Formula  Method  Remark  Electron barrier [eV]
Si channel with a Ge<sub>0.5</sub>Ta<sub>0.5</sub>O<sub>1.37</sub>N<sub>0.59</sub> dielectric  ML-r2SCAN with hybrid band edges  a learned potential made the glass; this method failed a lab check  0.50
amorphous CaO on 4H-SiC  ML-r2SCAN with hybrid band edges  a learned potential made the glass; this method failed a lab check  -0.60
amorphous Tb0.9Dy0.1O1.5 on monolayer MoSe2  ML-r2SCAN with hybrid band edges  a learned potential made the glass; this method failed a lab check; 4f levels left out  2.88
WS<sub>2</sub> monolayer channel with a Si<sub>0.6</sub>La<sub>0.4</sub>O<sub>1.8</sub> dielectric  ML-r2SCAN with hybrid band edges  a learned potential made the glass; this method failed a lab check  2.83
GaN channel with a Ga<sub>2</sub>Sn<sub>2</sub>O<sub>7</sub> dielectric  ML-r2SCAN with hybrid band edges  a learned potential made the glass; this method failed a lab check  -0.77
WS<sub>2</sub> monolayer channel with an Al<sub>0.9</sub>Sc<sub>0.1</sub>O<sub>1.5</sub> dielectric  ML-r2SCAN with hybrid band edges  a learned potential made the glass; this method failed a lab check  1.93
MoS<sub>2</sub> monolayer channel with an Y<sub>0.6</sub>Zr<sub>0.4</sub>O<sub>1.7</sub> dielectric  ML-r2SCAN with hybrid band edges  a learned potential made the glass; this method failed a lab check  3.10
amorphous Si0.8Be0.2O1.8 on 4H-SiC  ML-r2SCAN with hybrid band edges  a learned potential made the glass; this method failed a lab check  2.91
InSb channel with an Al<sub>2</sub>O<sub>3</sub> dielectric  ML-r2SCAN with hybrid band edges  a learned potential made the glass; this method failed a lab check  3.38
MoS<sub>2</sub> monolayer channel with a Ga<sub>0.7</sub>Si<sub>0.3</sub>O<sub>1.2</sub>N<sub>0.3</sub> dielectric  ML-r2SCAN with hybrid band edges  a learned potential made the glass; this method failed a lab check  0.76
Ge channel with a Mg<sub>0.8</sub>Si<sub>0.2</sub>O<sub>0.87</sub>N<sub>0.22</sub> dielectric  ML-r2SCAN with hybrid band edges  a learned potential made the glass; this method failed a lab check  2.25
4H-SiC channel with an Al<sub>0.7</sub>Y<sub>0.3</sub>O<sub>1.5</sub> dielectric  ML-r2SCAN with hybrid band edges  a learned potential made the glass; this method failed a lab check  0.84
GaN channel with a Zr<sub>0.9</sub>Nd<sub>0.1</sub>O<sub>1.95</sub> dielectric  ML-r2SCAN with hybrid band edges  a learned potential made the glass; this method failed a lab check; 4f levels left out  1.36
GaN channel with an Er<sub>0.6</sub>Sn<sub>0.4</sub>O<sub>1.7</sub> dielectric  ML-r2SCAN with hybrid band edges  a learned potential made the glass; this method failed a lab check; 4f levels left out  0.04
GaN channel with a Hf<sub>0.6</sub>Sc<sub>0.4</sub>O<sub>1.8</sub> dielectric  ML-r2SCAN with hybrid band edges  a learned potential made the glass; this method failed a lab check  1.82
WSe<sub>2</sub> monolayer channel with a Hf<sub>0.9</sub>B<sub>0.1</sub>O<sub>1.95</sub> dielectric  ML-r2SCAN with hybrid band edges  a learned potential made the glass; this method failed a lab check  1.53
GaN channel with a Pt<sub>0.9</sub>Ba<sub>0.1</sub>O<sub>1.9</sub> dielectric  ML-r2SCAN with hybrid band edges  a learned potential made the glass; this method failed a lab check  0.89
amorphous Si0.6Sm0.4O1.8 on monolayer MoTe2  ML-r2SCAN with hybrid band edges  a learned potential made the glass; this method failed a lab check; 4f levels left out  2.24
4H-SiC channel with a Sr<sub>0.6</sub>Zr<sub>0.4</sub>O<sub>1.4</sub> dielectric  ML-r2SCAN with hybrid band edges  a learned potential made the glass; this method failed a lab check  -0.05
4H-SiC channel with a Be<sub>0.7</sub>Al<sub>0.3</sub>O<sub>1.15</sub> dielectric  ML-r2SCAN with hybrid band edges  a learned potential made the glass; this method failed a lab check  1.65
4H-SiC channel with a La<sub>0.8</sub>Si<sub>0.2</sub>O<sub>1.16</sub>N<sub>0.29</sub> dielectric  ML-r2SCAN with hybrid band edges  a learned potential made the glass; this method failed a lab check  0.52
InP channel with a Ge<sub>0.7</sub>Si<sub>0.3</sub>O<sub>2</sub> dielectric  ML-r2SCAN with hybrid band edges  a learned potential made the glass; this method failed a lab check  2.23
Ge<sub>7</sub>Sn channel with a La<sub>0.8</sub>Zr<sub>0.2</sub>O<sub>1.6</sub> dielectric  ML-r2SCAN with hybrid band edges  a learned potential made the glass; this method failed a lab check  3.18
GaN channel with a Sn<sub>0.9</sub>Al<sub>0.1</sub>O<sub>1.95</sub> dielectric  ML-r2SCAN with hybrid band edges  a learned potential made the glass; this method failed a lab check  -1.05
GaAs channel with a TiO<sub>1.71</sub>N<sub>0.19</sub> dielectric  ML-r2SCAN with hybrid band edges  a learned potential made the glass; this method failed a lab check  0.42
4H-SiC channel with a Ta<sub>0.8</sub>Hf<sub>0.2</sub>O<sub>2.06</sub>N<sub>0.23</sub> dielectric  ML-r2SCAN with hybrid band edges  a learned potential made the glass; this method failed a lab check  0.17
4H-SiC channel with a Mg<sub>0.8</sub>Hf<sub>0.2</sub>O<sub>1.2</sub> dielectric  ML-r2SCAN with hybrid band edges  a learned potential made the glass; this method failed a lab check  0.18
GaSb channel with an Al<sub>0.6</sub>Ga<sub>0.4</sub>O<sub>1.5</sub> dielectric  ML-r2SCAN with hybrid band edges  a learned potential made the glass; this method failed a lab check  1.16
4H-SiC channel with a Tb<sub>0.8</sub>Zr<sub>0.2</sub>O<sub>1.6</sub> dielectric  ML-r2SCAN with hybrid band edges  a learned potential made the glass; this method failed a lab check; 4f levels left out  -0.01
4H-SiC channel with a Ta<sub>0.6</sub>Dy<sub>0.4</sub>O<sub>2.1</sub> dielectric  ML-r2SCAN with hybrid band edges  a learned potential made the glass; this method failed a lab check; 4f levels left out  0.31
Si channel with a Si<sub>0.7</sub>La<sub>0.3</sub>O<sub>1.85</sub> dielectric  ML-r2SCAN with hybrid band edges  a learned potential made the glass; this method failed a lab check  2.53
amorphous Hf0.6Pr0.4O1.31N0.33 on InP  ML-r2SCAN with hybrid band edges  a learned potential made the glass; this method failed a lab check; 4f levels left out  2.22